Estimates from a network trained on simulations for possibly hypothetical materials:

With ML-r2SCAN+rVV10 with HSE06 band edges, we obtain for SrTiO3(100) with a SnS2(0001) overlayer a valence offset (film less substrate) of -0.74 eV. Calculations on CuAlS2(110) with a cubic LaAlO3(110) overlayer with ML-r2SCAN+rVV10 with HSE06 band edges yield a valence offset (film less substrate) of -2.67 eV. Calculations on P212121 GeF2(101) on Fd-3m C(110) with ML-r2SCAN+rVV10 with HSE06 band edges yield a valence offset (film less substrate) of -0.36 eV. With ML-r2SCAN+rVV10 with HSE06 band edges, we obtain for tetragonal ZrO2(001) with an InGaO3(10-12) overlayer a valence offset (film less substrate) of 0.03 eV. Calculations on P-3m1 AgScSe2(10-10) on I-42d CuInS2(110) with ML-r2SCAN+rVV10 with HSE06 band edges yield a valence offset (film less substrate) of 0.29 eV. With ML-r2SCAN+rVV10 with HSE06 band edges, we obtain for hexagonal BN(0001) with an AlF3(10-11) overlayer, fit 2 a valence offset (film less substrate) of -6.56 eV. With ML-r2SCAN+rVV10 with HSE06 band edges, we obtain for I-42d CuGaTe2(103) on Pnma Sb2S3(100) a valence offset (film less substrate) of 1.13 eV. With ML-r2SCAN+rVV10 with HSE06 band edges, we obtain for KCl(100) with a rhombohedral InSe(0001) overlayer a valence offset (film less substrate) of 1.71 eV. Calculations on BiInO3(010) with a cubic C(100) overlayer with ML-r2SCAN+rVV10 with HSE06 band edges yield a valence offset (film less substrate) of 1.23 eV. Calculations on KTaO3(110) with a TiS2(0001) overlayer with ML-r2SCAN+rVV10 with HSE06 band edges yield a valence offset (film less substrate) of 1.39 eV. Calculations on Bi2MoO6(120) with a RuAl2(101) overlayer with ML-r2SCAN+rVV10 with HSE06 band edges yield a valence offset (film less substrate) of 3.06 eV. With ML-r2SCAN+rVV10 with HSE06 band edges, we obtain for KMnF3(110) with an AlInN2(100) [wurtzite (11-20)] overlayer a valence offset (film less substrate) of 0.59 eV. With ML-r2SCAN+rVV10 with HSE06 band edges, we obtain for C2/m MgV2O6(001) on R-3c FeBO3(10-14) a valence offset (film less substrate) of -0.15 eV. With ML-r2SCAN+rVV10 with HSE06 band edges, we obtain for zircon-type NdVO4(100) with a CaO(100) overlayer (remark: 4f levels left out) a valence offset (film less substrate) of 2.02 eV. With ML-r2SCAN+rVV10 with HSE06 band edges, we obtain for NaInSe2(01-12) with a LaNbO4(22-1) overlayer a valence offset (film less substrate) of -1.83 eV. With ML-r2SCAN+rVV10 with HSE06 band edges, we obtain for N(100) [Fd-3m] with a MgBr2(0001) overlayer a valence offset (film less substrate) of 0.32 eV.